Estimated by a model fitted to DFT

With surrogate r²SCAN+rVV10, we obtain for TiN(001) on LaInO3(001) (orthorhombic perovskite structure) (remark: this method failed a lab check: a work of adhesion's change between two substrates) a work of separation of 1.93 J/m².
Calculations on Pm-3m TiRe(110) on top of Im-3m Li(100) with surrogate r²SCAN+rVV10 yield a work of separation of 2.25 J/m².
With surrogate r²SCAN+rVV10, we obtain for P6_3/mmc Os(10-10) on top of Pm-3m TmTl(110) a work of separation of 3.72 J/m².
With surrogate r²SCAN+rVV10, we obtain for Cmcm ScGe2(021) on top of Fm-3m Rh(100) a work of separation of 4.42 J/m².
Calculations on F-43m AlAs(110) on top of I-42d CuGaSe2(101) with surrogate r²SCAN+rVV10 yield a work of separation of 0.72 J/m².
With surrogate r²SCAN+rVV10, we obtain for P4_132 Ta3Al2C(100) on top of P-3m1 PtTe2(0001) a work of separation of 1.56 J/m².
Calculations on Cmcm HfSi2(010) on top of Fd-3m ZnGa2O4(100) with surrogate r²SCAN+rVV10 (remark: this method failed a lab check: work of separation) yield a work of separation of 2.78 J/m².
With surrogate r²SCAN+rVV10, we obtain for Cmcm YGe(010) on top of Pm-3m ScRh3(100) a work of separation of 3.88 J/m².
Calculations on P21/c Co2Al9(001) on Fm-3m NbC(100) with surrogate r²SCAN+rVV10 yield a work of separation of 2.37 J/m².
With surrogate r²SCAN+rVV10, we obtain for Cmcm HfGe2(010) on Pnma SrZrO3(010) (remark: this method failed a lab check: work of separation) a work of separation of 1.41 J/m².
Calculations on P42/mnm MoO2(001) on I4/mmm TiAl3(101) with surrogate r²SCAN+rVV10 yield a work of separation of 3.52 J/m².
Calculations on F-43m AlP(110) on top of I-42d CuAlSe2(103) with surrogate r²SCAN+rVV10 yield a work of separation of 0.86 J/m².
With surrogate r²SCAN+rVV10, we obtain for P6/mmm LaZn5(10-10) on top of Fm-3m TiC(100) a work of separation of 2.27 J/m².
With surrogate r²SCAN+rVV10, we obtain for R-3m Pt3Te4(0001) on top of Pnma PtSi(100) a work of separation of 1.1 J/m².
Calculations on Cmcm La3TaO7(001) on top of Fm-3m BaF2(110) with surrogate r²SCAN+rVV10 yield a work of separation of 0.85 J/m².
With surrogate r²SCAN+rVV10, we obtain for Cmcm SrSn(010) on P6/mmm BaAg5(10-10) a work of separation of 1.14 J/m².
Calculations on Cmc21 K2S3(110) on P-62m CaAgAs(0001) with surrogate r²SCAN+rVV10 yield a work of separation of 0.77 J/m².
With surrogate r²SCAN+rVV10, we obtain for La(001)/IrO2(110) (remark: this method has passed no lab check, and failed one on pairs that react) a work of separation of 5.18 J/m².
Calculations on Fd-3m LaRh2(110) on top of Imm2 Cu2SnTe3(010) with surrogate r²SCAN+rVV10 yield a work of separation of 1.91 J/m².
With surrogate r²SCAN+rVV10, we obtain for Fm-3m Li3Sb(110) on top of Pnma Ca3AsN(100) a work of separation of 1 J/m².
With surrogate r²SCAN+rVV10, we obtain for Pbcn W2C(111) on I4/mmm Ca2ZnN2(110) (remark: this method failed a lab check: work of separation) a work of separation of 2.77 J/m².
Calculations on P42/mnm MoO2(001) on P63/mmc Hf(10-10) with surrogate r²SCAN+rVV10 yield a work of separation of 4.28 J/m².
With surrogate r²SCAN+rVV10, we obtain for Pm-3m BaSnO3(110) on I-42d CuAlTe2(001) a work of separation of 1.53 J/m².
With surrogate r²SCAN+rVV10, we obtain for P-3m1 Ta2C(0001) on R-3m Ba2PCl(0001) (remark: this method failed a lab check: work of separation) a work of separation of 0.87 J/m².
Calculations on Fm-3m ThO2(110) on top of Immm CsS(011) with surrogate r²SCAN+rVV10 yield a work of separation of 0.6 J/m².
With surrogate r²SCAN+rVV10, we obtain for P6/mmm ScB2(0001) on Fm-3m InTe(110) a work of separation of 2.34 J/m².
Calculations on P63/mmc Ti(0001) on Pnma Co2Si(100) with surrogate r²SCAN+rVV10 yield a work of separation of 6.04 J/m².
With surrogate r²SCAN+rVV10, we obtain for I4/m Zr5Te4(100) on top of Fd-3m ZrW2(110) a work of separation of 2.13 J/m².
With surrogate r²SCAN+rVV10, we obtain for I4/mcm Mo2B(001) on top of Cmcm La3TaO7(100) (remark: this method failed a lab check: work of separation) a work of separation of 1.1 J/m².
With surrogate r²SCAN+rVV10, we obtain for Pm-3m Cu3Au(110) on top of Fm-3m K2Se(110) (remark: this method failed a lab check: work of separation) a work of separation of 1.05 J/m².
Calculations on Pnma PdSi(011) on top of Fm-3m YSe(100) with surrogate r²SCAN+rVV10 yield a work of separation of 1.8 J/m².
Calculations on Cmcm Pd3S(110) on top of F-43m SiGe(110) with surrogate r²SCAN+rVV10 (remark: this method failed a lab check: work of separation) yield a work of separation of 3.02 J/m².